// LuZn₄B₃O₁₀: ML-estimated average atomic volume is 10.96 Å³
CsYb6TmZnSe12 is characterized by a room-temperature ML-estimated volume per atom of 26.6 Å³ per atom.